| Crystal | Space group | Functional | Predicted band gap [eV] |
|---|---|---|---|
| KTl(BH4)2 | R-3m | ML-r2SCAN meta-GGA | 4.86 |